| compound | symmetry | case | functional | IP [eV] |
|---|---|---|---|---|
| FeCu2Ba2O2S2 (001) surface | I4/mmm | from the bulk band edges | ML-r2SCAN | 4.4 |
| ScCe3Rb4S8 (0001) surface | R-3m | from the bulk band edges | ML-HSE06 | 2.3 |
| Ti2Ca2CdO7 (100) surface | Imm2 | from the bulk band edges | ML-HSE06 | 5.9 |
| Gd2HfO5 | Cmcm | (100) surface, from the bulk band edges | ML-HSE06 | 6.2 |
| LaCsGe2O6 (110) surface | C2/c | from the bulk band edges | ML-r2SCAN | 6.3 |
| Sr4BiNbO8 | Pm | (101) surface, from the bulk band edges | ML-HSE06 | 4.3 |
| Ba3YMo2O9 | C2/m | (11-1) surface, from the bulk band edges | ML-r2SCAN+U | 2.9 |
| Li2VO6P (20-1) surface | C2/m | from the bulk band edges | ML-r2SCAN | 8.0 |
| AgTlNbKS4 (120) surface | Fddd | from the bulk band edges | ML-HSE06 | 5.8 |
| VBi2CsO6 (211) surface | Pca21 | from the bulk band edges | ML-HSE06 | 6.8 |
| Mn2SrF6 (10-11) surface | P-31m | from the bulk band edges | ML-r2SCAN+U | 6.0 |
| BaAsS2 (110) surface | C2 | from the bulk band edges | ML-r2SCAN+rVV10 | 4.6 |